# Learned estimates of DFT results for possibly hypothetical materials

At the ML-r²SCAN level, intermetallic LaFe₂Ni₂Rh (space group No. 149) shows a bulk elastic modulus of 130 GPa.
According to ML-G0W0 with spin-orbit coupling, C₂₁H₂₁OP (space group No. 146) has a predicted E_gap of 6.2 eV.
At the ML-r²SCAN level, the RuB₂/InAs(110) contact shows an interfacial energy of 1.4 J m⁻².
According to ML-r2SCAN+rVV10, a-As₂₀Ge₂₅Nb₁₇Se₃₈ (remark: a learned potential made the glass) has a formation energy of -0.3 eV per atom.
At the ML-r²SCAN level, the (100) surface of Y6Pd2C (space group P21/c) shows a surface energy γ of 1.1 J m⁻².
At the ML-r2SCAN+rVV10 level, ordered Ga₀.₈₇₅Al₀.₁₂₅Sb (space group No. 216) shows an average linear thermal expansivity at T = 300 K of 6 ppm/°C.
According to ML-r2SCAN+rVV10 with HSE06 band edges, S vacancy in CsCuMgS2 (space group Cmme) (remark: further charges may be stable) has a (+/0) CTL above the VBM of 1.0 eV.
According to ML-r²SCAN, the (001) facet of lanthanum magnesium nitride La₆Mg₂N (space group No. 14) has a work function of 2.8 eV.
According to ML-HSE06, amorphous As45Si35La20 oxide (remark: a learned potential made the glass) has a predicted electronic band gap taking tail states into account of 5.2 eV.
At the ML-r2SCAN+rVV10 on a learned potential's paths level, interstitial Ba (Baᵢ) diffusion in Ba₅Sb₃Br (space group No. 140) (ion charge: 2, path: the easiest) shows a diffusion barrier of 0.2 eV.
At the ML-r²SCAN level, HfN on CdZnTe2(001) shows an interfacial energy of 0.9 J m⁻².
At the ML-r2SCAN+rVV10 with HSE06 band edges level, Ba₃As₁₄(011) [P2₁/c] grown on CdP₂(100) [Pna2₁] shows a barrier height for holes going from the film to the substrate of -0.3 eV.